crystal & symmetry & functional & percentage of solar radiation absorbed by an opaque slab [%] \\
\hline
ZnPtCa2Sc4 & R-3m, #166 & ML-r2SCAN meta-GGA & 44.1 \\
HfPd5Al4 & R3m & ML-r2SCAN meta-GGA & 36.6 \\
Ni2WTi3 & P4/mmm, #123 & ML-r2SCAN meta-GGA & 40.0 \\
Zn2Ge & P-62m, #189 & ML-r2SCAN meta-GGA & 33.9 \\